Estimates, from a fitted model

Columns: ML-estimated fundamental gap [eV]; ML-estimated energy of formation [eV per atom]; ML-estimated thermal conductivity [W/(cm K)]
Ca0.268Sr0.402La0.22TiO3, 3.31, -3.48, 0.0197
Br2O5, 3.85, 0.03, 0.0219
Ru0.92Nb0.08Se1.96, 0.87, -0.58, 0.069
KTiAsTe0.5O4.5, 2.31, -2.21, 0.0138
Be10Zn2Si3Te6S12, 2.94, -0.84, 0.0410
P-6m2 Mo0.26W0.74S0.88Se1.12, 1.79, -0.78, 0.295
Ba5Nd14O26, 4.54, -3.55, 0.0188
Lu0.94LiPd0.06S2, 2.74, -2.01, 0.0246
C2/m BaOF, 4.26, -3.18, 0.0213
SrLi2SiS4, 4.34, -1.60, 0.0225
NdNaRb2Br6, 4.93, -2.11, 0.0054
P-3m1 Cs2Yb6Ge3Te14, 0.72, -1.09, 0.0061
Cd4YSc3O10, 3.84, -2.75, 0.0233
Rb5Li6Fe11S22, 1.19, -0.96, 0.0342
CuNdAs2S6, 1.62, -0.75, 0.0100
Lu0.95Eu0.05AsO4, 5.67, -2.68, 0.086
In0.7Ga0.3P, 1.71, -0.40, 0.157
Zn0.95Cd0.05Se, 2.59, -0.85, 0.073
Pbam Ca0.04Sr1.96PbO4, 1.96, -2.33, 0.0180
EuNi0.75Cu2.25Fe4O12, 0.37, -1.61, 0.052
K2GeAu2S4, 2.89, -0.73, 0.0085
AlHSiO4, 8.18, -2.85, 0.051
AlLiSiSe4, 3.42, -0.97, 0.0199
ScAuO3, 2.54, -2.01, 0.065
Ia-3d Mg3Cr2Si0.9Ti2.1O12, 2.62, -3.00, 0.0362
F-43m Zn0.5Be0.5Se, 3.72, -0.89, 0.094
Br6Ba4Se, 4.64, -2.53, 0.0071
Zn0.95Rb0.05O, 3.13, -1.80, 0.167
FeNdO8V2, 1.88, -2.62, 0.0284
Bi0.75Sb1.25Te1.12Se1.88, 0.23, -0.24, 0.0073
Ca3Zn2As2H4CO14, 4.80, -2.01, 0.0137